According to ML-r2SCAN meta-GGA, a crystalline Mo$_{3}$Ti/a-HfSiO$_{4}$ stack (remark: a learned potential made the glass; this method failed a lab check) has an effective work function of 4.19 eV.

According to an ML model of the study of adsorption in HSE06+D4 (starting from r2SCAN's structures), the (131) surface of MnNb5 in Cmmm has an adsorption energy of N by HSE06+D4 of -2.69 eV.

According to ML-r2SCAN meta-GGA, (MgO)$_{0.459}$(ZnO)$_{0.448}$(Al$_{2}$O$_{3}$)$_{0.093}$ glass (remark: a learned potential made the glass) has a static dielectric constant of 10.4.

According to ML-r2SCAN meta-GGA, KSr4(BO3)3 in Ama2 has a static dielectric constant of 11.1.

At the ML-r2SCAN+rVV10 with HSE06 band edges level, a P-3m1 MgCl$_{2}$(0001)/Fm-3m MgO(100) heterostructure, lattice match 2 shows a valence offset (film less substrate) of -2.89 eV.

At the ML model of the study of adsorption in HSE06+D4 (starting from r2SCAN's structures) level, intermetallic Nb$_{5}$Mg$_{4}$(01-13) in #164 shows an adsorption energy of OH by HSE06+D4 of -2.17 eV.

According to ML-r2SCAN+U, Cs$_{2}$MgV$_{3}$Cu$_{2}$O$_{13}$ in #14 has an electron effective mass of 10.2 electron masses.

At the ML-r2SCAN meta-GGA level, a crystalline Tc/a-ZrO$_{2}$ stack (remark: a learned potential made the glass; this method failed a lab check) shows an effective work function of 4.24 eV.

At the ML-r2SCAN meta-GGA level, yttrium nickel beryllium boride (YNiBeB) in #63 shows a predicted band gap of 0.00 eV.

According to ML-r2SCAN meta-GGA, intermetallic YMg$_{4}$Pt$_{2}$ in #136 has a predicted band gap of 0.00 eV.

At the ML-r2SCAN with HSE06 band edges level, a nitrogen-on-iron antisite defect in Fe$_{17}$O$_{21}$N$_{3}$ in #74 (remark: further charges may be stable) shows a transition level above valence band (+1/0) of 0.69 eV.

According to ML-r2SCAN+U, Li3LaIn3Ag9F24 in P-1 has a bulk modulus of 57 GPa.

According to ML-r2SCAN+rVV10, BiOBr monolayer supported on Os(0001) has a unrelaxed work of separation of 0.50 J/m².

At the ML-r2SCAN meta-GGA level, the Ti_Sc + Sc_Ti antisite pair in titanium scandium nitride (TiScN$_{2}$) in #123 (charge: 0) shows an energy to exchange two nearby atoms of -0.16 eV.

According to ML-r2SCAN meta-GGA, TiP$_{2}$O$_{7}$(001) in #4 (from the bulk band edges) has an ionization energy of 9.89 eV.

According to ML-r2SCAN meta-GGA, a NiZn/a-ZrO$_{2}$ stack, interfacial oxygen 4.5 nm⁻² (remark: a learned potential made the glass) has a unrelaxed work of separation of 2.90 J/m².

According to ML-r2SCAN+rVV10, amorphous Al31Hf29La25Ta15 oxide (remark: a learned potential made the glass) has a density of 6.79 g/cm³.

At the ML-r2SCAN meta-GGA level, vanadium tungsten selenide (V$_{9}$W$_{5}$Se$_{24}$) in #25 shows a formation energy of -0.78 eV per atom.

At the ML-r2SCAN meta-GGA level, amorphous SiO2/HfO2 with an oxide layer of 75% Zr and 25% Ta (remark: a learned potential made the glass; this method failed a lab check; the HfO2 is largely crystalline) shows a threshold shift of -0.100 V.

At the ML-r2SCAN meta-GGA level, C16H20N2O in C2 shows a static dielectric constant of 3.62.

At the ML-r2SCAN meta-GGA level, AlGaBP$_{3}$O$_{12}$ in #2 shows a formation energy of -2.53 eV per atom.

According to ML-r2SCAN meta-GGA, TiTaNbO$_{4}$N$_{2}$ in #9 has a hole mass of 2.15 m_e.

According to ML-r2SCAN and r2SCAN+rVV10, Ca$_{3}$TeF$_{3}$ in #148 has an electronic permittivity of 4.84.

According to ML-r2SCAN+U, rubidium iron vanadium oxide (RbFe$_{3}$V$_{2}$O$_{10}$) in #146 has a predicted band gap of 2.37 eV.